Estimated by a model fitted to DFT

We ran ML-r²SCAN+rVV10 on R-3m AgScO2(01-12) on R-3m Sr2NI(10-11) and found that its work of separation is 0.61 J/m².
When P63/mmc Tc (10-10) deposited on Cmcm YSi (111) is calculated with ML-r²SCAN+rVV10, the work of separation is 3.37 J/m².
When Fd-3m Fe3O4 (110) deposited on Pnnm NiSb2 (110) is calculated with ML-r²SCAN+rVV10, the work of separation is 1.42 J/m².
We ran ML-r²SCAN+rVV10 on Cmcm Fe3Al2Si4(001) on R3m GeTe(11-20) (remark: this method failed a lab check: work of separation) and found that its work of separation is 1.89 J/m².
We ran ML-r²SCAN+rVV10 on Fdd2 Y3Ge5 (001) deposited on P6/mmm YbSi2 (11-21) and found that its work of separation is 1.73 J/m².
We ran ML-r²SCAN+rVV10 on Fm-3m CeO2 (110) deposited on Cc Cu2GeS3 (010) and found that its work of separation is 1.4 J/m².
When R-3m PtCoO2 (0001) deposited on R-3m NiCl2 (0001) is calculated with ML-r²SCAN+rVV10 (remark: this method failed a lab check: work of separation), the work of separation is 0.86 J/m².
When Im-3m Cr (100) deposited on Pm-3m ZrRu (111) is calculated with ML-r²SCAN+rVV10, the work of separation is 3.73 J/m².
We ran ML-r²SCAN+rVV10 on P-3m1 Ni2In3 (0001) deposited on R-3c Cr2O3 (0001) (remark: this method failed a lab check: work of separation) and found that its work of separation is 1.66 J/m².
We ran ML-r²SCAN+rVV10 on R-3m HgIn (01-12) deposited on Cmcm CaTi2O4 (001) and found that its work of separation is 1.3 J/m².
We ran ML-r²SCAN+rVV10 on P4/mbm Mo3B2(100) on Pnma CaH2(011) (remark: this method failed a lab check: work of separation) and found that its work of separation is 2.64 J/m².
When P4/mmm TiAlN2 (001) [rock salt (100)] deposited on Pm-3m PbTiO3 (100) is calculated with ML-r²SCAN+rVV10 (remark: this method failed a lab check: work of separation), the work of separation is 3.6 J/m².
When P21/m NbSe3 (001) deposited on Fm-3m Rb2PtCl6 (100) is calculated with ML-r²SCAN+rVV10 (remark: this method failed a lab check: work of separation), the work of separation is 0.18 J/m².
When P-3m1 Sc2C (0001) deposited on P-31c Ti6O (0001) is calculated with ML-r²SCAN+rVV10, the work of separation is 3.15 J/m².
When P6/mmm TaB2 (0001) deposited on Cmc21 Cs2S3 (010) is calculated with ML-r²SCAN+rVV10 (remark: this method failed a lab check: work of separation), the work of separation is 0.54 J/m².
We ran ML-r²SCAN+rVV10 on Fm-3m PmPo (100) deposited on P4/nmm BaHBr (001) (remark: this method failed a lab check: work of separation) and found that its work of separation is 0.72 J/m².
We ran ML-r²SCAN+rVV10 on Ca (001)/HfO2 (100) (polar orthorhombic hafnia structure) (remark: this method failed a lab check: a work of adhesion's change between two substrates) and found that its work of separation is 1.53 J/m².
We ran ML-r²SCAN+rVV10 on Fm-3m TaC (100) deposited on C2/m Ta2Te3 (20-1) and found that its work of separation is 0.87 J/m².
We ran ML-r²SCAN+rVV10 on Fm-3m YSe (100) deposited on Fm-3m LiH (100) (remark: this method failed a lab check: work of separation) and found that its work of separation is 0.35 J/m².
When I4/m Nb5Se4 (100) deposited on I4/m Ti4O5 (101) is calculated with ML-r²SCAN+rVV10, the work of separation is 1.53 J/m².
We ran ML-r²SCAN+rVV10 on R-3c Ga2O3(01-12) on P63mc CdSe(11-20) and found that its work of separation is 0.81 J/m².
We ran ML-r²SCAN+rVV10 on Fm-3m CoO (100) deposited on Pnma TlF3 (010) and found that its work of separation is 1.46 J/m².
We ran ML-r²SCAN+rVV10 on P-43m Cu3TaSe4 (110) deposited on P-4m2 AlGaAs2 (100) [zincblende (110)] and found that its work of separation is 0.83 J/m².
We ran ML-r²SCAN+rVV10 on P213 PdGa(100) on P42/mnm SnO2(100) (remark: this method failed a lab check: work of separation) and found that its work of separation is 1.33 J/m².